Values estimated by a neural network for real and hypothetical materials:

According to ML-r2SCAN+rVV10, orthorhombic NpHgCsTe3 (Cmcm, orthorhombic) has a predicted energy gap of 0.61 eV.